formula, space group, system, functional, remark, result
Y4Nb3AsRh4 (010) surface, Pnn2, -, ML-r²SCAN, -, work function 3.3 eV
MnGeP4O8, R-3, -, ML-r²SCANh, -, energy of formation -1.8 eV per atom
BaLa2Ta2N6 (110) surface, I4/mmm, -, ML-r²SCAN, -, surface energy 1.1 J/m²
Hg0.25Zn0.25Mg0.5S–GaP0.875As0.125 heterointerface on GaAs(001), -, -, ML-HSE06 + SOC, this method failed a lab check, hole barrier from the first layer into the second -1.3 eV
CuBaO2, R-3m, -, ML-r²SCAN, -, mean electron mass 4 electron masses
4H-SiC channel with a Zr0.6Dy0.4O1.8 dielectric, -, -, ML-r²SCAN with hybrid band edges, a learned potential made the glass; this method failed a lab check; 4f levels left out, electron barrier 0.3 eV
amorphous aluminum titanium lanthanum oxide (Al0.53Ti0.31La0.16O1.655), -, -, ML-r²SCAN+rVV10, a learned potential made the glass, density 4.1 g/cm³
BaO, Fm-3m, F_{O}, ML-HSE, further charges may be stable, transition level above valence band (+1/0) 3.4 eV
Sr3Al2O6 (3-2-12) surface, R-3, from the bulk band edges, ML-HSE, -, ionization potential 5.7 eV
Pm-3m MgPd (100)/P63/mmc tungsten diselenide (0001) junction, -, -, ML-r²SCAN+rVV10, this method failed a lab check, work of separation 0.9 J/m²
Ca3Pt, Pnma, -, ML-r²SCAN, -, estimated band gap 0.0 eV
In0.125Al0.4375Ga0.4375As/In0.125Al0.875P0.875Sb0.125 on GaAs(001), -, -, ML-HSE06 + SOC, this method failed a lab check, hole barrier from the first layer into the second 0.4 eV
Ca0.5Pb0.5Zr0.25Ti0.75O3–Pb0.5Ba0.5TiO3 heterointerface on Ba0.5Ca0.5Hf0.75Ge0.25O3(001), -, -, an ML model of a dielectric-dependent hybrid + SOC, this method failed a lab check, electron barrier from the first layer into the second -0.2 eV
NbW2CoU3 (113) surface, Cmcm, -, ML-r²SCAN, -, surface energy 2.2 J/m²
amorphous barium bismuth oxide (Ba0.72Bi0.28O1.14), -, -, ML-r²SCAN+rVV10, a learned potential made the glass, density 6.2 g/cm³
Sr2ZnTeS5, Cmc21, -, ML-HSE, -, estimated band gap 1.0 eV
BaAg2Sn2, I4/mmm, "neutral V_{Ba}, Ba-rich", ML-GGA-PBEsol, -, defect formation energy 3.9 eV
β-Al1.5In0.5O3/β-Al0.75Ga1.25O3 on β-Al0.75Ga1.25O3(−201), -, -, an ML model of a dielectric-dependent hybrid + SOC, this method failed a lab check, hole barrier from the first layer into the second 0.2 eV
crystalline MoHfN2/alumina stack, -, -, ML-r²SCAN, a learned potential made the glass, unrelaxed work of separation 1.9 J/m²
BiCuW2O8, P-1, "Cl on O's site, in the growth that favours it most", ML-r²SCAN with HSE06 band edges, further charges may be stable, formation energy with Fermi level in mid gap 2.2 eV
BaTiPt, P4/nmm, "Pt hopping between interstitial positions, path: the easiest", ML-r²SCAN on a learned potential's paths, -, migration barrier 0.8 eV
NaPuSe2O8, R3m, -, ML-r²SCAN, -, mean electron mass 12 electron masses
BiCo2Te3, P-3m1, -, ML-r²SCAN+rVV10, -, plasma frequency 3.1 eV
Sc4Zn5GaCu2Pd12, R-3m, -, ML-r²SCAN, -, plasma frequency 4.4 eV
Mn7Zn21HgS29, Pc, "interstitial S, in the growth that favours it most", ML-r²SCAN+rVV10 with HSE06 band edges, further charges may be stable, formation energy with Fermi level in mid gap 1.8 eV
ZnTe0.1875Se0.8125–Ge0.25Si0.75 heterointerface on Si0.75Ge0.25(001), -, -, ML-HSE06 + SOC, this method failed a lab check, hole barrier from the first layer into the second -0.4 eV
LaPdSn (201) surface, P213, -, ML-r²SCAN, -, adsorption energy of CO by r2SCAN -1.4 eV
Se2La6Cu, Fmmm, "neutral V_{Se}, Se-rich", ML-r²SCAN, -, defect formation energy 4.8 eV
cadmium selenide (0001) covered by vanadium phosphide, -, -, ML-r²SCAN, -, interface energy 1.0 J/m²
La2AgInTe5, Cmc21, -, ML-r²SCAN+rVV10, -, hole mass 0.7 m_e
amorphous aluminum scandium hafnium oxide (Al0.35Sc0.34Hf0.31O1.655), -, -, ML-r²SCAN+rVV10, a learned potential made the glass, formation energy -3.6 eV/atom
TaNbRh2Sb2, Pm, -, ML-r²SCAN, -, hole mass 0.8 m_e